Estimated by a model fitted to DFT

formula; space group; case; functional; result
α-Al2O3; -; one Cr atom in an interstitial position as a nearest neighbour of the Ni_Al substitutional defect; estimated HSE06; energy released by the reaction Ni_Al(0) + Cr_i(+2) → Ni_Al–Cr_i(+2) 1.55 eV
polar orthorhombic HfO2; Pca21; nearest-neighbour pair of one W atom in place of a host Hf atom and a single Sc atom replacing Hf; ML-HSE06; binding energy (attraction positive) for Sc_Hf(-1) + W_Hf(-3) → Sc_Hf–W_Hf(-4) -0.29 eV